AuIn2 on top of Ge(111) / ML-DFT-r2SCAN / areal energy density of the interface 0.63 J/m2
YZn3 on top of α-Ga2O3(0001) / ML-DFT-r2SCAN / areal energy density of the interface -3.19 J/m2
Li on top of β-Ga2O3(100) / ML-DFT-r2SCAN / areal energy density of the interface -6.17 J/m2
ZrVSi on top of H-terminated diamond(111) / ML-DFT-r2SCAN / areal energy density of the interface 0.80 J/m2
La2Ni3 on top of InAlP2(001) / ML-DFT-r2SCAN / areal energy density of the interface -1.98 J/m2
Sn on H-terminated diamond(110) / ML-DFT-r2SCAN / areal energy density of the interface -0.40 J/m2
YC2 on top of CdS(000-1) / ML-DFT-r2SCAN / areal energy density of the interface -1.53 J/m2
TiCr2 on top of β-Ga2O3(-201) / ML-DFT-r2SCAN / areal energy density of the interface -2.54 J/m2
YTe on top of In2AsP(001) / ML-DFT-r2SCAN / areal energy density of the interface -0.39 J/m2
HfN on top of BP(110) / ML-DFT-r2SCAN / areal energy density of the interface 1.70 J/m2
ScNi on top of InP(110) / ML-DFT-r2SCAN / areal energy density of the interface -1.11 J/m2
NbB2 on top of GaN(10-10) / ML-DFT-r2SCAN / areal energy density of the interface 1.63 J/m2